To the reader: each result here is what a machine-learned model estimates the named functional would give, not a calculation or measurement. Some random noise has been added.

With estimated DFT-HSE06, the pairing energy (neutral defects, positive = bound) for the cobalt-tantalum pair (Co(Ge)–Ta(Ge)) in zinc-blende SiGe (alloy in an ordered configuration) is 1.73 eV.
For a vacancy of Si next to Zn on Ge's site in zinc-blende SiGe (F-43m, an ordered alloy), estimated DFT-HSE06 gives the E$_b$ (neutral pair from neutral constituents, energy released on pairing) as 1.6 eV.
Going by estimated DFT-HSE06, the binding energy (positive if they attract) (between neutral defects) for a complex of a bromine-for-silicon substitution and a rhenium-for-silicon substitution in zinc blende Si0.5Ge0.5 (F-43m, No. 216, modeled as an ordered alloy) should be 1.4 eV.
With estimated DFT-HSE06, the binding energy of the complex (positive means attraction) for neutral defects for a complex of Cl at a substitutional site and Mo at a substitutional site in diamond-cubic Ge is about 1.8 eV.
Property: binding energy (positive if they attract) (between neutral defects); system: F on Ge's site next to Sr on Ge's site in diamond-cubic Ge (Fd-3m); estimated DFT-HSE06 value: 3.2 eV.
For the Mn–N complex (Mn_i–N_i) in diamond-cubic germanium (Fd-3m), we find the estimated DFT-HSE06 complex binding energy for neutral defects (isolated defects minus complex) to be 2.0 eV.
As for F on Si's site next to interstitial Au in zinc-blende SiGe (F-43m, an ordered alloy), the complex binding energy for neutral pair from neutral constituents (positive if bound) with estimated DFT-HSE06 comes out at 3.3 eV.
Property: association energy for neutral pair from neutral constituents (energy cost of separating the pair); system: Li_i–W_i in diamond cubic Si (No. 227); estimated DFT-HSE06 value: about 0.88 eV.
Our estimated DFT-HSE06 estimate of the sequential binding energy (energy with which the preformed neutral cluster holds one further neutral interstitial) for the Mo interstitial held at the vacancy-centred Be4V cluster in diamond cubic Si is 2.04 eV.
With exchange and correlation described by estimated DFT-HSE06, the incremental binding energy (separate cluster and interstitial minus the combined complex, all neutral) for the defect in diamond cubic Si (Fd-3m) made by adding the Li_i defect to a vacancy with two Bi on neighbouring lattice sites is 1.0 eV.
For the total binding energy (fully separated minus clustered, neutral charge states throughout) of the dopant-decorated vacancy S2V in Si (silicon), estimated DFT-HSE06 yields about 5.7 eV.
Note on a Cd_Ge-Ta_Si pair in zinc-blende SiGe (long-range-ordered alloy): pairing energy for neutral pair from neutral constituents (positive if bound) with estimated DFT-HSE06 is about 1.2 eV.
With the estimated DFT-HSE06 functional, the interstitial trapping energy for an interstitial Mn atom attached to a monovacancy with three N substituted in its first shell in diamond-cubic Ge (Fd-3m) (remark: all defects neutral) works out to 2.0 eV.
When cobalt at the silicon position paired with carbon at the germanium position in zinc blende Si<sub>0.5</sub>Ge<sub>0.5</sub> (ordered alloy structure) is treated with estimated DFT-HSE06, the binding energy E<sub>b</sub> (positive if bound) for neutral defects is 0.45 eV.
